Machine-learning estimates, not calculations

Crystal, Space group, Case, Theory, Remark, Result
α-quartz SiO2, -, complex of Sc in place of one Si atom and Y at a Si site, ML-predicted HSE06, shallow levels aren't counted, transition level above valence band (-1/-2) 3.53 eV
wurtzite AlN, -, Be-on-Al substitution with interstitial N as its nearest neighbour, ML-HSE06, -, pair binding energy at total charge 0 1.68 eV
TiO2, I41/amd, "interstitial Zn in charge state 0, anatase", ML-r2SCAN, -, migration barrier 0.82 eV
4H-SiC, -, vanadium on the Si site paired with interstitial vanadium, ML-HSE, shallow levels aren't counted, transition level above valence band (+2/+1) 1.23 eV
B1 MgO, -, nearest-neighbour configuration of a single Li atom replacing Mg and the Nb-on-Mg substitution, ML-predicted HSE06, -, binding energy with pair and constituents neutral 5.55 eV
A-type La2O3, -, nearest-neighbour pair of the O interstitial and one P atom in place of a host O atom, ML-estimated HSE06, -, binding energy (attraction positive) for P_O(+3) + O_i(0) → P_O–O_i(+3) 3.91 eV
HfSiO4, I41/amd, complex of Na at a Hf site and a Fe interstitial, ML-predicted HSE06, -, neutral complex dissociation energy 8.42 eV
ferroelectric orthorhombic HfO2, -, nearest-neighbour configuration of substitutional Ti on the Hf site and Nb substituting for Hf, ML-HSE06, shallow levels aren't counted, ε(-2/-3) referenced to the valence band edge 5.32 eV
monoclinic ZrO2, -, Ba on Zr's site next to Ti on Zr's site, ML-estimated HSE06, shallow levels aren't counted, -2/-3 ionization level above the VBM 4.38 eV
tetragonal rutile SnO2, -, complex of Lu on the Sn site and interstitial K, ML-predicted HSE06, shallow levels aren't counted, position of the +1/0 level above the VBM 0.38 eV
diamond, -, Mg on C's site next to interstitial Co, ML-HSE06, shallow levels aren't counted, transition level below conduction band (0/-1) 2.85 eV
beta-Si3N4, P63/m, Ag on Si's site next to Ge on Si's site, estimated HSE06, shallow levels aren't counted, CBM-referenced depth of ε(-1/-2) 3.6 eV
bulk 2H-WS2, -, Mo_W-Nb_W complex, ML-predicted HSE06, -, binding energy at E_F = the conduction band's bottom -0.17 eV
rutile GeO2, -, Ca_Ge-In_Ge pair, ML-HSE06, -, complex binding energy for total charge -3 -0.86 eV
α-GaN, -, Re substituting for Ga paired with substitutional Zr on the Ga site at nearest-neighbour distance, surrogate HSE06, -, binding energy evaluated at mid-gap -0.24 eV
ceria (CeO2), Fm-3m, La at a site normally held by Ce with a single Te atom replacing O as its nearest neighbour, estimated HSE06, -, neutral-state association energy 1.39 eV
sinoite (Si2N2O), -, Ti_Si-V_O pair, surrogate HSE06, -, defect-pair binding energy for Ti_Si(-1) + v_O(0) → Ti_Si–v_O(-1) 1.24 eV
ZrSiO4, I41/amd, Se_O substitutional defect as a nearest neighbour of a single Zn atom replacing Zr, surrogate HSE06, -, "binding energy, neutral complex from neutral partners 3.16 eV"
theta-Al2O3, C2/m, Cl substituting for O as a nearest neighbour of C occupying one O site, ML-estimated HSE06, shallow levels aren't counted, transition level above valence band (+1/0) 3.23 eV
zinc-blende AlAs, -, "N_int, q = -3", estimated HSE06, -, rate-limiting migration barrier 1.62 eV
ZnO, P63mc, "+1 state of Fe(Zn) diffusing via V(Zn), wurtzite", estimated HSE06, -, migration energy 1.53 eV
zinc-blende SiGe, -, "iodine on the silicon site paired with a P_Si substitution, an ordered alloy", estimated HSE06, -, "energy lowering upon pairing, I_Si(-1) + P_Si(+1) → I_Si–P_Si(0) 0.48 eV"
silicon, -, "complex of an extra, interstitial C atom and a Ni interstitial", ML-estimated HSE06, -, binding energy (positive if they attract) (C_i(0) + Ni_i(0) → C_i–Ni_i(0)) 0.88 eV
HfZrO4, Pc, "Cr atom at an interstitial site in charge state +2, ordered ferroelectric", ML-estimated r2SCAN, -, activation energy for migration 2.26 eV
litharge-type SnO, -, P on O's site next to a vacancy of O, ML-estimated HSE06, -, binding energy (positive if they attract) (P_O(-1) + v_O(0) → P_O–v_O(-1)) 0.36 eV
InGaZnO4, P2/m, "As_O-B_In complex, an ordered alloy", estimated HSE06, shallow levels aren't counted, 0/-1 thermodynamic level (from VBM) 2.36 eV
zinc-blende GaP, -, substitutional Cd on the Ga site immediately neighbouring one Na atom in an interstitial position, ML-HSE06, -, charge-neutral pair binding energy 2.75 eV
bulk hexagonal BN, -, Ni_B-V_B pair, estimated HSE06, shallow levels aren't counted, (-1/-2) level measured from the valence band maximum 3.34 eV
Ga2O3, -, "Bi interstitial, q = +3, β-phase", ML-r2SCAN, -, kinetic barrier to long-range diffusion 1.48 eV
bixbyite In2O3, -, single C atom replacing O immediately neighbouring substitutional S on the O site, ML-HSE06, shallow levels aren't counted, energy of the +4/+2 transition above the valence band top 1.99 eV
CuAu-I ordered InGaAs2, P-4m2, "Mo_In substitutional defect immediately neighbouring a single Ge atom replacing Ga, an ordered alloy", ML-HSE06, shallow levels aren't counted, +2/+1 thermodynamic level (from VBM) 0.33 eV
Y3Al5O12, Ia-3d, "Hf migration by the interstitial mechanism, garnet, charge 0", estimated r2SCAN, -, hopping barrier for long-range diffusion 1.25 eV